| compound | symmetry | system | theory | remark | result |
|---|---|---|---|---|---|
| GeNb2O6 | No. 15 | zirconium at the niobium position (Zr_Nb) | an ML model of the study of a defect (r2SCAN, against HSE06's band edges) | further charges may be stable | defect formation energy at mid-gap under the most favorable growth conditions 0.3 eV |
| SrSn(PO4)2 | No. 15 | fluorine at the oxygen position (F_O), in the growth that favours it most | ML-r2SCAN with HSE06 band edges | further charges may be stable | formation energy for E_F in the middle of the band gap 0.4 eV |
| lanthanum aluminum oxide La3AlO6 | No. 36 | carbon interstitial (C_i), in the growth that favours it most | ML-r2SCAN with HSE06 band edges | further charges may be stable | formation energy for E_F in the middle of the band gap 3.8 eV |
| KLi6GaW3O14 | No. 2 | lithium on the tungsten site (Li_W), in the growth that favours it most | ML-r2SCAN with HSE06 band edges | further charges may be stable | formation energy for E_F in the middle of the band gap 4.5 eV |
| Sb4Se3S3 | No. 26 | germanium at the antimony position (Ge_Sb), in the growth that favours it most | ML-r2SCAN+rVV10 with HSE06 band edges | further charges may be stable | formation energy for E_F in the middle of the band gap 0.4 eV |
| A-type Tm2SiO5 | - | hydrogen interstitial (H_i) | an ML model of the study of a defect (r2SCAN, against HSE06's band edges) | further charges may be stable | defect formation energy at mid-gap under the most favorable growth conditions 1.3 eV |
| aluminum sulfide AlS | No. 194 | sulfur vacancy (V_S), in the growth that favours it most | ML-r2SCAN+rVV10 with HSE06 band edges | further charges may be stable | formation energy for E_F in the middle of the band gap 1.9 eV |
| magnesium gold sulfide MgAu2S2 | No. 33 | sulfur vacancy (V_S), in the growth that favours it most | ML-r2SCAN+rVV10 with HSE06 band edges | further charges may be stable | formation energy for E_F in the middle of the band gap 1.8 eV |
| BiSb7Te12 | C2/m | Sn on Bi's site, in the growth that favours it most | ML-r2SCAN+rVV10 with HSE06 band edges | further charges may be stable | formation energy for E_F in the middle of the band gap -0.3 eV |
| vanadium ruthenium arsenide VRuAs | No. 216 | tellurium at the arsenic position (Te_As), in the growth that favours it most | ML-r2SCAN with HSE06 band edges | further charges may be stable | formation energy for E_F in the middle of the band gap 0.8 eV |
| Cs4Rb2MgV2PoO8 | P-3m1 | N on O's site | an ML model of the study of a defect (r2SCAN, against HSE06's band edges, with one trapped carrier's self-interaction removed) | further charges may be stable | defect formation energy at mid-gap under the most favorable growth conditions 1.2 eV |
| cadmium phosphide CdP2 | No. 96 | hydrogen interstitial (H_i) | an ML model of the study of a defect (r2SCAN, against HSE06's band edges) | further charges may be stable | defect formation energy at mid-gap under the most favorable growth conditions 1.6 eV |
| CuSCN | R3m | interstitial H | an ML model of the study of a defect (r2SCAN, against HSE06's band edges, with one trapped carrier's self-interaction removed) | further charges may be stable | defect formation energy at mid-gap under the most favorable growth conditions 0.8 eV |
| TlAlSb2 | R3m | Sb vacancy, in the growth that favours it most | ML-r2SCAN+rVV10 with HSE06 band edges | further charges may be stable | formation energy for E_F in the middle of the band gap 1.4 eV |
| tantalum oxide Ta2O5 | No. 15 | tantalum self-interstitial (Ta_i), in the growth that favours it most | ML-r2SCAN with HSE06 band edges | further charges may be stable | formation energy for E_F in the middle of the band gap -2.7 eV |
| chalcopyrite LiAlTe2 | - | manganese at the aluminum position (Mn_Al), in the growth that favours it most | ML-r2SCAN+rVV10 with HSE06 band edges | further charges may be stable | formation energy for E_F in the middle of the band gap 0.1 eV |
| bismuth aluminum oxide Bi3AlO6 | No. 148 | aluminum self-interstitial (Al_i), in the growth that favours it most | ML-r2SCAN with HSE06 band edges | further charges may be stable | formation energy for E_F in the middle of the band gap 2.5 eV |
| sodium tantalum niobium oxide Na4TaNb3O12 | No. 146 | zirconium at the niobium position (Zr_Nb), in the growth that favours it most | ML-r2SCAN with HSE06 band edges | further charges may be stable | formation energy for E_F in the middle of the band gap 0.0 eV |
| BaSbO2Br | Cmcm | Ba vacancy, in the growth that favours it most | ML-r2SCAN with HSE06 band edges | further charges may be stable | formation energy for E_F in the middle of the band gap 0.8 eV |
| PtSb2S4 | No. 62 | antimony on the platinum site (Sb_Pt), in the growth that favours it most | ML-r2SCAN+rVV10 with HSE06 band edges | further charges may be stable | formation energy for E_F in the middle of the band gap 0.7 eV |
| bismuth molybdenum oxide Bi14Mo5O36 | No. 5 | lead at the bismuth position (Pb_Bi), in the growth that favours it most | ML-r2SCAN with HSE06 band edges | further charges may be stable | formation energy for E_F in the middle of the band gap 0.3 eV |
| MgMoS4 | P2/c | interstitial H | an ML model of the study of a defect (r2SCAN, against HSE06's band edges) | further charges may be stable | defect formation energy at mid-gap under the most favorable growth conditions 0.6 eV |
| MgGeAs2 | I-42d | Cr on Ge's site | an ML model of the study of a defect (r2SCAN, against HSE06's band edges) | further charges may be stable | defect formation energy at mid-gap under the most favorable growth conditions 1.4 eV |
| hafnium sulfide HfS2 | No. 194 | carbon at the sulfur position (C_S), in the growth that favours it most | ML-r2SCAN+rVV10 with HSE06 band edges | further charges may be stable | formation energy for E_F in the middle of the band gap 3.3 eV |